Machine-learning estimates for known or invented materials (not simulated directly)

[ML-r²SCAN+rVV10] (51-1)-oriented NiS4Ti2 surface (C2/m, no. 12): specific surface energy = 0.7 J/m²
[ML-r²SCAN with HSE06 band edges] Ba3Sn2 (P43212, no. 96), substitutional N on the Sn site, optimal growth conditions for forming the defect (remark: further charges may be stable): defect formation energy E^f for a mid-gap Fermi level = 2.3 eV
[ML-r²SCAN+rVV10] AuSn(10-11) (P63/mmc)/SiO2(10-10) (P3221) interface (remark: this method failed a lab check): ideal work of separation = 1.6 J/m²
[ML-r²SCAN+rVV10] HfIn11PtSbSc3Se19 (P4/nmm, no. 129): shear modulus μ = 24 GPa
[ML-DFT (r2SCAN)] LiScSi (F-43m, no. 216), T/K = 300: phonon thermal conductivity of the isotopically pure crystal = 18 W/(m K)
[ML-r²SCAN+rVV10] Bi2TeS5 (Cmcm), (110) surface: valence band maximum below the vacuum level = 5.8 eV
[ML-r²SCAN with HSE06's shift] amorphous Si52Sb9Se39 (remark: a learned potential made the glass; this method failed a lab check): predicted Tauc gap = 1.5 eV
[ML-r²SCAN+rVV10] AgHf2Nb3O12 (R-3c, no. 167): predicted band gap = 3.3 eV